Machine-learning estimates, not calculations

Compound, Functional, Remark, Work of separation [J/m²]
BeAl2O4(100) (olivine structure)/Ni(001) interface, ML-estimated r²SCAN+rVV10, this method failed a lab check: a work of adhesion's change between two substrates, 1.85